orthorhombic CaScMg₆ in Amm2, #38 | ML-r²SCAN | rms band velocity at the Fermi level: 5.01 ×10⁵ m/s
monoclinic Ca₂As₂S₆ in P2₁/c, #14 | ML-r²SCAN | effective hole mass for density of states calculations: 3.86 m_0